Estimated by a model fitted to DFT

Q: What does ML-HSE06 give for tantalum on the zirconium site beside arsenic at an oxygen site in monoclinic ZrO2?
A: The charge-neutral pair binding energy is 2.77 eV.

Q: What does ML-estimated HSE06 give for a complex of one Lu atom in place of a host Hf atom and a single B atom replacing Hf at nearest-neighbour separation in monoclinic HfO2 (remark: shallow levels aren't counted)?
A: The +1/0 level, VBM-referenced is 0.56 eV.

Task: estimate the ML-predicted HSE06 result for the N_C-Nb_Si complex in 4H-SiC (P63mc).
Answer: pair binding energy for a Fermi level at mid-gap 0.37 eV